ML-DFT-HSE06 predicts that the point defect $\mathrm{Zn_{In}}$ in hexagonal indium mononitride [P6$_3$mc, No. 186] (remark: further charges may be stable) has a transition level ε(+/0) measured from the VBM of 0.01 eV.